Estimated by a model fitted to DFT

ML-estimated r²SCAN+rVV10 predicts that tetragonal BaTiO$_{3}$(100) covered by Sr$_{3}$Ti$_{2}$O$_{7}$(001) has a work of separation (WoS) of 2.97 J/m². ML-estimated r²SCAN+rVV10 gives Al(001) in contact with Zr-terminated ZrB$_{2}$(0001) (aluminium diboride type) (remark: this method has passed no lab check, and failed one on pairs that react) an interfacial cleavage energy of 3.94 J/m².